Surrogate-model predictions

ML-predicted HSE06 gives the Lu_Hf-S_O pair in Hf0.5Zr0.5O2 in hafnia's polar orthorhombic form, with Hf and Zr in alternate (001) planes (remark: shallow levels aren't counted) a transition level above valence band (+1/-1) of 2.31 eV.
surrogate HSE06 predicts that substitutional P on the O site paired with Cl occupying one O site at nearest-neighbour distance in beta-Ga2O3 [C2/m] has a Fermi-level-dependent binding energy at mid-gap of -0.13 eV.
estimated HSE06 gives an extra Mn atom between lattice sites as a nearest neighbour of N substituting for B in cubic BN a pair binding energy (N_B(0) + Mn_i(+1) → N_B–Mn_i(+1)) of 3.25 eV.
estimated HSE06 predicts that the B_C-Lu_C complex in diamond (remark: shallow levels aren't counted) has a position of the -1/-2 level above the VBM of 5.11 eV.
ML-predicted HSE06 gives interstitial F and Cd at a site normally held by B on neighbouring sites in cubic BAs [F-43m] a binding energy (positive if they attract) (Cd_B(-1) + F_i(-1) → Cd_B–F_i(-2)) of -0.11 eV.
surrogate HSE06 predicts that the nearest-neighbour configuration of substitutional Ti on the Mg site and one K atom in an interstitial position in MgO [Fm-3m] has an equilibrium binding energy at mid-gap of -0.3 eV.
ML-HSE06 predicts that La on In's site next to interstitial Fe in zinc-blende InP (remark: shallow levels aren't counted) has a position of the +2/+1 level above the VBM of 0.25 eV.
estimated HSE06 predicts that the S-on-O substitution adjacent to substitutional Ti on the In site in c-In2O3 has a fixed-charge binding energy for S_O(0) + Ti_In(+1) → S_O–Ti_In(+1) of 0.05 eV.
ML-predicted r2SCAN predicts that the +3 state of interstitial In in ZnO [P63mc] (wurtzite) has an activation energy for migration of 1.11 eV.
ML-estimated HSE06 predicts that the Mg-on-Zn substitution as a nearest neighbour of Sb on the Zn sublattice in zinc-blende ZnSe has a charge-neutral pair binding energy of 0.13 eV.
ML-HSE06 gives interstitially diffusing Ta in charge state +2 in GaAs [F-43m] (zinc-blende) a migration barrier of 1.91 eV.
estimated HSE06 gives one Cl atom in place of a host N atom and an extra Fe atom between lattice sites side by side in Si2N2O [Cmc21] (remark: shallow levels aren't counted) a CBM-referenced depth of ε(+2/0) of 3.26 eV.
surrogate HSE06 gives bromine replacing an oxygen atom beside aluminum at a germanium site in rutile GeO2 (remark: shallow levels aren't counted) a E(+1/0) − E_VBM of 0.53 eV.
ML-estimated HSE06 predicts that germanium at a tin site next to a nickel atom at an interstitial site in rutile SnO2 has a Fermi-level-dependent binding energy at the conduction band's bottom of 0.4 eV.
ML-predicted HSE06 predicts that the N_O-Zn_Zr complex in monoclinic ZrO2 has a binding energy (Fermi level at the host's own trapped hole's level) of 2.17 eV.
estimated HSE06 predicts that Ag substituting for Si directly beside interstitial Na in silicon (remark: shallow levels aren't counted) has a thermodynamic -1/-2 level above the valence band of 1.14 eV.
ML-predicted HSE06 predicts that the Li_Si-Mg_Si complex in α-quartz SiO2 (remark: shallow levels aren't counted) has a ε(-4/-5) − E_V of 5.62 eV.
ML-HSE06 gives In on Hf's site next to interstitial O in monoclinic HfO2 a binding energy for In_Hf(-1) + O_i(0) → In_Hf–O_i(-1) of 0.18 eV.
estimated r2SCAN predicts that As on Si moving with a neighbouring V_Si with charge 0 in SiC [P63mc] (4H) has a migration barrier of 4.63 eV.
estimated HSE06 predicts that an extra, interstitial cobalt atom beside a Nb_Al substitution in cubic AlAs (remark: shallow levels aren't counted) has a transition level above valence band (0/-1) of 1.97 eV.
surrogate HSE06 predicts that Fe in place of one Ga atom paired with a Na_i interstitial in wurtzite GaN [P63mc] (remark: shallow levels aren't counted) has a transition level above valence band (+1/0) of 2.04 eV.
ML-HSE06 predicts that tin at a hafnium site next to a V_Hf vacancy in hafnon, HfSiO4 (remark: shallow levels aren't counted) has a thermodynamic charge transition level (-2/-4) from the valence band of 2.16 eV.
ML-estimated HSE06 gives the Cl interstitial immediately neighbouring the Bi-on-Ge substitution in germanium a binding energy with the Fermi level at the valence band's top of -0.25 eV.
surrogate HSE06 predicts that the first-neighbour pair formed by substitutional B on the Al site and a single Al interstitial in α-Al2O3 has a binding energy (attraction positive) for B_Al(-1) + Al_i(+1) → B_Al–Al_i(0) of 4.28 eV.
ML-estimated HSE06 predicts that a complex of F substituting for O and P substituting for O in bixbyite Y2O3 has a binding energy evaluated at mid-gap of 0.6 eV.
ML-predicted HSE06 gives Re on W's site next to Zn on W's site in tungstenite (WS2) [P63/mmc] a reaction energy gain for Re_W(0) + Zn_W(-3) → Re_W–Zn_W(-3) of 0.77 eV.
ML-HSE06 predicts that one S atom in place of a host Ge atom next to a vacancy on the Si sublattice in SiGe, ordered as zinc blende (the real alloy is random) (remark: shallow levels aren't counted) has a transition level above valence band (0/-1) of 0.62 eV.
ML-predicted HSE06 predicts that the H interstitial directly beside Mn substituting for Sn in litharge-type SnO has an energy released by the reaction Mn_Sn(-1) + H_i(+1) → Mn_Sn–H_i(0) of 0.64 eV.
ML-predicted HSE06 gives one Nb atom in place of a host Al atom in the first coordination shell of a vacant Al site in 2H-AlN a binding energy with pair and constituents neutral of 5.39 eV.
ML-HSE06 hybrid DFT predicts that interstitial Be next to interstitial vanadium (V, which isn't a vacancy) in 2H-MoS2 [P63/mmc] has a binding energy of the complex for neutral defects (> 0 is attractive) of 0.92 eV.
ML-predicted r2SCAN gives Se in interstitial configuration, q = +2 in Y3Al5O12 (garnet) a migration barrier of 1.27 eV.
ML-predicted r2SCAN gives P interstitial in the +5 charge state in cuprite Cu2O a rate-limiting migration barrier of 1.35 eV.